Neither calculated nor measured, every value below is a machine-learned model's estimate of what the named method would find. Some random noise has been added.

As for In occupying one Si site at the buried interface of amorphous Hf0.7Al0.3O1.59N0.18-covered SiGe(001) (remark: an idealized interface; a learned potential made the glass), the dopant segregation energy (positive if the dopant prefers the semiconductor interior to every interface site) with ML-r2SCAN comes out at 0.1 eV.
Within the ML-r2SCAN approximation, the interface segregation energy (lowest-energy interface site minus semiconductor bulk site) for the vanadium interstitial at the interface that Si(110) forms with EuSi2 (remark: an idealized interface) takes the value -2.8 eV.
In the ML-r2SCAN description of C occupying one Si site at the Ti3Rh5/SiGe(110) interface (remark: an idealized interface), the best-site segregation energy is -0.31 eV.
Within ML-r2SCAN, the segregation energy (best interface site versus semiconductor bulk, negative values favour pile-up) for Se at a site normally held by Si where Pt2Si meets SiGe(110) (remark: an idealized interface) comes to -1.34 eV.
For a system consisting of substitutional Sn placed at the ZrSi-on-Si(110) interface (remark: an idealized interface), the ML-r2SCAN interfacial segregation energy (energy at the preferred interface site, taking the semiconductor interior as zero) is -0.45 eV.
Result for Be at a site normally held by Si at the TaIr3/Si(001) interface (remark: an idealized interface), ML-r2SCAN level, segregation energy (best interface site versus semiconductor bulk, negative values favour pile-up): -2.16 eV.
For the solute segregation energy (energy with the dopant at its preferred interface site less that with it in the semiconductor) for S substituting for Si at the interface of Si(001) with an overlayer of VGe2 (remark: an idealized interface), the ML-r2SCAN value is -2.21 eV.
What does ML-r2SCAN give for the segregation energy (best interface site versus semiconductor bulk, negative values favour pile-up) of a substitutional Al atom at the interface that Si(111) forms with HfGe (remark: an idealized interface)? -1.5 eV.
The dopant segregation energy (positive if the dopant prefers the semiconductor interior to every interface site) for a substitutional Bi atom placed at the LaGa2-on-Si(001) interface (remark: an idealized interface), according to ML-r2SCAN, is -1.18 eV.
